A fitted model's guesses.

monoclinic hafnium cobalt carbide HfCo2C2 (Pm, #6) / ML-r2SCAN, quasi-harmonic to first order / mean linear thermal expansion coefficient at room temperature from r2SCAN: 7 ppm/K
a-TiTe1.22N0.52/Si3Ge heterojunction / ML-r2SCAN with hybrid band edges (remark: a learned potential made the glass; this method failed a lab check) / electron barrier height: 0.8 eV
monoclinic RbCu2ICl2 (P21/m, #11) / ML-r2SCAN+rVV10 / bulk modulus B: 20 GPa
Rh (P63/mmc), dilute Al solute / ML-r²SCAN / solution enthalpy referenced to the pure solute element: -2.0 eV